Surrogate-model predictions

alpha-Al2O3 (R-3c), La on Al's site next to interstitial Cu; ML-estimated HSE06 (remark: shallow levels aren't counted); location of ε(+2/+1) above the valence band edge 2.81 eV
polar orthorhombic HfO2 (Pca21), first-neighbour pair formed by W substituting for Hf and a vacancy left by a missing Hf atom; ML-estimated HSE06 (remark: shallow levels aren't counted); -5/-8 charge-state transition energy above the VBM 5.62 eV
diamond cubic Si, palladium at a silicon site paired with an extra, interstitial oxygen atom; estimated HSE06 (remark: shallow levels aren't counted); 0/-1 ionization level above the VBM 0.94 eV
4H-SiC (P63mc), Mg on Si's site next to interstitial vanadium (V, which isn't a vacancy); ML-estimated HSE06 (remark: shallow levels aren't counted); transition level above valence band (+2/+1) 0.15 eV
low quartz (SiO2), first-neighbour pair formed by substitutional Ga on the Si site and P on the O sublattice; surrogate HSE06 (remark: shallow levels aren't counted); (0/-1) level measured from the valence band maximum 4.29 eV
wurtzite aluminum nitride (No. 186), vanadium at an interstitial site complexed with Fe at the Al position; surrogate HSE (remark: shallow levels aren't counted); transition level above valence band (+2/+1) 2.36 eV
monoclinic zirconia, complex of a native O interstitial and a vanadium interstitial; ML-HSE (remark: shallow levels aren't counted); transition level above valence band (+1/0) 2.94 eV
rhombohedral LaAlO3 (R-3c), Fe_Al-Mg_Al pair; surrogate HSE06 (remark: shallow levels aren't counted); transition level above valence band (-1/-2) 3.69 eV
bixbyite In2O3, interstitial carbon beside tungsten replacing an indium atom; ML-HSE06 (remark: shallow levels aren't counted); transition level above valence band (+3/+2) 1.85 eV